Neural-network predictions for materials that may not exist (not simulated directly).

cubic HfV$_{2}$O$_{7}$ (Pa$\bar{3}$, cubic), Ga replacing vanadium, optimal growth conditions for forming the defect
functional: ML-r2SCAN with HSE06 band edges
remark: further charges may be stable
formation energy with the Fermi level at midgap: 3.11 eV

(11$\bar{2}$)-oriented monoclinic Sc$_{2}$O$_{3}$ surface (C2/m, monoclinic), from the bulk band edges
functional: ML-HSE06 hybrid DFT
VBM depth below vacuum: 7.35 eV

Tl2ZrBr6 (R-3)
functional: ML-HSE06 hybrid DFT
estimated bandgap: 3.53 eV

monoclinic LiTlBa$_{2}$Zn$_{4}$W$_{2}$O$_{8}$(PO$_{4}$)$_{4}$ (C2, monoclinic)
functional: ML-r2SCAN meta-GGA
bulk modulus B: 75 GPa

Sb impurity in HCP Co at T = 450 K
functional: ML-r2SCAN meta-GGA
grain-boundary segregation free energy ΔG$_{seg}$: -0.61 eV

rhombohedral GdCu$_{3}$O$_{3}$ (R$\bar{3}$c, rhombohedral)
functional: ML-r2SCAN meta-GGA
CBM effective mass: 0.83 m_e

MgCoP2O7 (P21/c), (100) surface, from the bulk band edges
functional: ML-HSE06 hybrid DFT
VBM depth below vacuum: 7.81 eV

Zn2TiGe2O8 (Cmc21)
functional: ML-r2SCAN meta-GGA
bulk modulus B: 184 GPa